Read every value below as a machine-learned estimate of what the stated method would give, not as a calculation or measurement. Some random noise has been added.

The work of separation for an interface holding H at an areal density of 7.5 nm^-2 between Au(001) and IrO2(110) (rutile structure) (remark: not checked against measurements), according to surrogate r2SCAN, is 0.5 J/m2.
In the surrogate r2SCAN description of Bi(0001) on W-ended W2B(001) (CuAl2 structure) with a sheet density of 7.3e14 S atoms per cm² where the two meet (remark: not checked against measurements), the work of adhesion (energy per area to part the interface into relaxed surfaces, leaving the impurity where the energy is lower) is 0.10 J/m².
For Fe(110) deposited over Cl at a coverage of 0.58 ML on Sc2O3(110) (bixbyite structure) (remark: this method failed a lab check: a work of adhesion's change between two substrates), the surrogate r2SCAN+rVV10 relaxed interfacial work of separation is about 0.38 J/m².
What does surrogate r2SCAN+rVV10 give for the relaxed work of adhesion of the Ru(0001)/rutile-type SnO2(110) interface with Al at 3.1 atoms per nm² (remark: this method failed a lab check: a work of adhesion's change between two substrates)? about 2.45 J/m2.
We report the surrogate r2SCAN+rVV10 separation energy per unit area (after relaxation, impurity kept on the side that minimizes the energy) for rock salt-type SrO(001) covered first with 7.6 atoms/nm² of C and then with Au(111) (remark: this method failed a lab check: a work of adhesion's change between two substrates) as 0.2 J/m².
The interfacial work of separation for the NiAl(110)/SrO-ended cubic perovskite-type SrTiO3(001) interface after the addition of H impurities at 1.1e15 cm⁻² (remark: this method failed a lab check: a work of adhesion's change between two substrates), according to surrogate r2SCAN+rVV10, is about 0.8 J/m2.
The surrogate r2SCAN data give the relaxed interfacial work of separation for an interface holding an amount of Cl equivalent to 0.62 ML between Os(0001) and W-ended tungsten carbide-type WC(0001) (remark: not checked against measurements) as 0.14 J/m².
Turning to the Ag(001)/corundum-type Al2O3(0001) junction incorporating S at 1/2 monolayer coverage (remark: this method failed a lab check: a work of adhesion's change between two substrates), the surrogate r2SCAN+rVV10 relaxed work of separation (cost per unit area of detaching the film, with the impurity on the more favourable face) amounts to about 0.81 J/m².
The surrogate r2SCAN+rVV10 value of the relaxed work of separation for an interface holding 4.1 atoms/nm² of P between Cu(001) and HfO2(110) (polar orthorhombic hafnia structure) (remark: this method failed a lab check: a work of adhesion's change between two substrates) is about 1.0 J/m2.
For the Bi(0001)-on-fluorite-type NiSi2(110) interface carrying Cl at 13.9 atoms per nm² (remark: not checked against measurements), the relaxed work of separation expected from surrogate r2SCAN is 0.93 J/m².
Note on KCl(001) (rock salt structure) coated with Au(111), with H at a coverage of 0.19 ML at the boundary (remark: not checked against measurements): work of separation (relaxed, with the impurity staying on whichever surface gives the lower energy) with surrogate r2SCAN is 0.12 J/m².
Turning to the Sb(0001)/wurtzite-type AlN(11-20) boundary decorated with Cl at 4.7 atoms per nm² (remark: this method failed its lab check), the surrogate r2SCAN+rVV10 relaxed work of separation (impurity left on the energetically preferred surface) amounts to 0.64 J/m2.
Estimated relaxed interfacial work of separation for Os(0001) in contact with HfO2(101) (tetragonal zirconia structure) across an interface containing an amount of S equivalent to 0.86 ML (remark: not checked against measurements) (surrogate r2SCAN): about 0.14 J/m².
